Machine-learning estimates for real and hypothetical materials (not calculations).

With ML-HSE06, we obtain for Tm on S's site in LaTm3S6 (space group P21/m) (remark: further charges may be stable; 4f levels left out) an E(-/0) - E_VBM of 2.21 eV.
With ML-r²SCAN, we obtain for MgIn2Al6As8Te (space group Cmc2_1) a formation enthalpy of -0.58 eV atom⁻¹.
With ML-r²SCAN, we obtain for a (110)-oriented surface of Hf2CN (space group P4/mmm) a work function Φ of 2.75 eV.
With ML-r²SCAN, we obtain for Mg2Zn2CdO5 (space group P321) a CBM effective mass of 0.29 m0.
With ML-r²SCAN, we obtain for ErAgTe2 (space group I4_1md) (remark: without LO-TO splitting) a highest phonon wavenumber at q = 0 (without LO–TO splitting) of 145 cm^-1.
Calculations on the K0.5Ag0.5Nb0.5Sb0.5O3/barium titanate interface grown on BiScO3(001) with an ML model of a dielectric-dependent hybrid+SOC (remark: this method failed a lab check) yield a valence band offset E_v(first layer) − E_v(second layer) of -0.25 eV.
Calculations on the Ga0.5Al0.5N/Al0.8125In0.1875N interface grown on GaN(0001) with ML-HSE06+SOC (remark: this method failed a lab check) yield a conduction band offset E_c(second layer) − E_c(first layer) of -0.28 eV.
With ML-r²SCAN+rVV10 with HSE06 band edges, we obtain for interstitial S in Ga3Te8S (space group P21) (in the growth that favours it most) (remark: further charges may be stable) an energy of defect formation with the Fermi level at the gap centre of 1.05 eV.
With ML-r²SCAN+U, we obtain for Gd2HgO4 (space group C2/m) a bulk modulus B_0 of 115 GPa.
With ML-r²SCAN, we obtain for a (10-16)-oriented surface of Nb36Fe2C9Br21 (space group P6_3mc) a work function Φ of 3.78 eV.
With ML-r²SCAN+rVV10 with HSE06 band edges, we obtain for tin selenide monolayer in contact with hafnium(0001) (remark: this method failed a lab check) an n-type barrier height of 0.86 eV.
With ML-r²SCAN+rVV10 with HSE06 band edges, we obtain for α-In2Se3 monolayer (octahedral indium down) in contact with cobalt(10-10) (remark: this method failed a lab check) an n-type barrier height of -0.16 eV.
Calculations on Cu2ZrSe2S (space group C2/m) with ML-r²SCAN yield an effective hole mass of 0.72 m0.
With ML-HSE06, we obtain for NaPd(LuO3)2 (space group C2/c) an estimated E_g of 0.20 eV.
Calculations on a neutral O vacancy in NbAsO4 (space group P3121) (O-rich) with ML-r²SCAN+U yield a formation enthalpy of 3.59 eV.
Calculations on LaNiPuO6 (space group P-31c) with ML-r²SCAN+U yield a bulk modulus B_0 of 122 GPa.